Estimates, from a fitted model

For each compound: ML-estimated band gap [eV]; ML-estimated formation enthalpy [eV/atom]
LuMg6Cd3In3Se15 2.25 -1.09
Cd0.32Zn0.68Se 2.27 -0.81
Rb2SnTe3 1.27 -0.80
GdTeH 1.88 -1.28
Cs0.75Rb0.25I 5.78 -1.79
K2VAg0.7Na0.3O4 [Fddd] 2.87 -2.04
SrHoAgS3 2.67 -1.84
Co0.69Fe0.31S 0.63 -0.52
Ba0.09Pb0.91Se 0.39 -0.63
TbSi2TlS7 2.79 -1.11
BaPd2Cl4O13 2.57 -0.53
Sb3Se4Br 1.30 -0.30
AgSb(AsSe3)2 1.28 -0.15
Cd0.9Zn0.1Se 1.78 -0.73
Cs2BaSe2(H2O)2 3.57 -1.38
CsK0.089Tl0.801Cl3 2.56 -1.57